{"compound": "Y2AgW", "space_group": "Fm-3m", "method": "ML-r2SCAN", "Pugh ratio (K/G)": 2.41}
{"compound": "SnGa2Ge2", "space_group": "C2/m, #12", "method": "ML-r2SCAN", "Pugh ratio (K/G)": 1.76}
{"compound": "SbCrSe2", "space_group": "R-3m", "method": "ML-r2SCAN", "Pugh ratio (K/G)": 2.99}
{"compound": "Ba2PO4", "space_group": "I4/mmm, #139", "method": "ML-r2SCAN+U", "Pugh ratio (K/G)": 2.14}
{"compound": "Mn2NbC2", "space_group": "P-3, #147", "method": "ML-r2SCAN", "Pugh ratio (K/G)": 2.03}
{"compound": "Ba3YCu8Ni3Pd", "space_group": "Cmc21", "method": "ML-r2SCAN", "Pugh ratio (K/G)": 2.69}
{"compound": "Bi3Sr", "space_group": "C2/m, #12", "method": "ML-r2SCAN+rVV10", "Pugh ratio (K/G)": 2.12}
{"compound": "Al11Y10Si3C2", "space_group": "P-3m1, #164", "method": "ML-r2SCAN", "Pugh ratio (K/G)": 1.38}
{"compound": "Cu2Hg5F12", "space_group": "Pm, #6", "method": "ML-r2SCAN", "Pugh ratio (K/G)": 3.86}
{"compound": "Au6Pd6Y", "space_group": "Immm, #71", "method": "ML-r2SCAN", "Pugh ratio (K/G)": 3.87}
{"compound": "NbFeWO6", "space_group": "C2/c", "method": "ML-r2SCAN+U", "Pugh ratio (K/G)": 2.40}
{"compound": "LiScPd2", "space_group": "Fm-3m", "method": "ML-r2SCAN", "Pugh ratio (K/G)": 4.31}
{"compound": "HgNiBaO6", "space_group": "P312, #149", "method": "ML-r2SCAN", "Pugh ratio (K/G)": 3.12}
{"compound": "Ir3Cu2TiLa6Se4", "space_group": "P3m1, #156", "method": "ML-r2SCAN", "Pugh ratio (K/G)": 2.69}
{"compound": "Pt3ScSr2", "space_group": "R3c, #161", "method": "ML-r2SCAN", "Pugh ratio (K/G)": 2.60}
{"compound": "Sc6Ni2Ga", "space_group": "Immm", "method": "ML-r2SCAN", "Pugh ratio (K/G)": 2.21}
{"compound": "CsTlF4", "space_group": "P3121", "method": "ML-r2SCAN", "Pugh ratio (K/G)": 2.64}
{"compound": "Ca16Hf4Ni28Ge7Sb24Pt", "space_group": "P-4m2, #115", "method": "ML-r2SCAN", "Pugh ratio (K/G)": 2.15}
{"compound": "Sm2BaSe4", "space_group": "Pnma, #62", "method": "ML-r2SCAN+rVV10", "Pugh ratio (K/G)": 1.88}
{"compound": "SiBO3F", "space_group": "R3, #146", "method": "ML-r2SCAN", "Pugh ratio (K/G)": 1.130}
{"compound": "Pd3Ni2BrO5", "space_group": "P4/nmm, #129", "method": "ML-r2SCAN+U", "Pugh ratio (K/G)": 2.99}
{"compound": "MgNi2As2", "space_group": "C2/m", "method": "ML-r2SCAN", "Pugh ratio (K/G)": 3.24}
{"compound": "Ag4Co3AlNb2Li", "space_group": "I-43m, #217", "method": "ML-r2SCAN", "Pugh ratio (K/G)": 2.51}
{"compound": "Rh5PtSc4", "space_group": "P4/mmm, #123", "method": "ML-r2SCAN", "Pugh ratio (K/G)": 2.67}